Formula  Method  Electron barrier [eV]
Al3Sc(111) on YF3(001) (β-YF3 structure)  ML-r2SCAN+rVV10 with HSE06 band edges  3.48
RuAl(110) on Sc2O3(110) (bixbyite structure)  ML-r2SCAN+rVV10 with HSE06 band edges  2.23
Li (110)/TeO2 (100) interface  ML-r2SCAN+rVV10 with HSE06 band edges  1.43
Ni (111)/AlF3 (01−12) interface  ML-r2SCAN+rVV10 with HSE06 band edges  2.17
Hf (0001)/rutile-type GeO2 (100) interface  ML-r2SCAN+rVV10 with HSE06 band edges  0.17
CoAl (110)/BaO-terminated BaZrO3 (001) interface  ML-r2SCAN+rVV10 with HSE06 band edges  1.88
CuZn (110)/Bi2O3 (−101) interface  ML-r2SCAN+rVV10 with HSE06 band edges  1.50
Rh(111) on SnO(001) (litharge structure)  ML-r2SCAN+rVV10 with HSE06 band edges  -0.06
Pt3Sn (111)/InTaO4 (−111) interface  ML-r2SCAN+rVV10 with HSE06 band edges  2.49
Ga(010) on HfO2(111) (baddeleyite structure)  ML-r2SCAN+rVV10 with HSE06 band edges  1.72
Pd (111)/zinc blende-type SiC (110) interface  ML-r2SCAN+rVV10 with HSE06 band edges  0.89
Pd (001)/corundum-type Al2O3 (01−12) interface  ML-r2SCAN+rVV10 with HSE06 band edges  4.65
Co (0001)/Y2SiO5 (001) interface  ML-r2SCAN+rVV10 with HSE06 band edges  3.24
Cu (111)/LaGaO3 (100) interface  ML-r2SCAN+rVV10 with HSE06 band edges  2.05
Pt3Sn(111) on HfO2(100) (polar orthorhombic hafnia structure)  ML-r2SCAN+rVV10 with HSE06 band edges  2.35
TiN (001)/K-terminated KMgF3 (001) interface  ML-r2SCAN+rVV10 with HSE06 band edges  3.04